formula; symmetry; system; functional; remark; result
TiNi₂Ga deposited on diamond (001); -; -; ML-r²SCAN with HSE06 band edges; this method failed a lab check; Schottky barrier to the conduction band 4.06 eV
amorphous Ti₀.₉Pr₀.₁O₁.₉₅ on 1L MoSe₂; -; -; ML-r²SCAN with hybrid band edges; "a learned potential made the glass; this method failed a lab check; 4f levels left out"; CBO (Ti₀.₉Pr₀.₁O₁.₉₅ relative to MoSe₂) 0.28 eV
Sn (100)/MgSiN₂ (100) stack; -; -; ML-r²SCAN+rVV10; this method failed a lab check; work of separation 1.25 J m⁻²
orthorhombic Y₂CuInSe₅; Pnma, no. 62; -; ML-HSE06; -; estimated band gap 1.39 eV
FeScTaO5; P-1; (001) surface; ML-r2SCAN; -; specific surface energy 0.91 J m⁻²
Be2TeSe; P-4m2; Be migration by the interstitial mechanism, charge: 2, path: the easiest; ML-HSE06 on a learned potential's paths; -; migration energy ΔE_m 0.37 eV
CaMgAuGa; Cmc21; -; ML-r2SCAN; -; bulk modulus B_0 58 GPa
tetragonal F₁₄InAl; P4/mmm, no. 123; -; ML-r2SCAN; -; estimated band gap 2.23 eV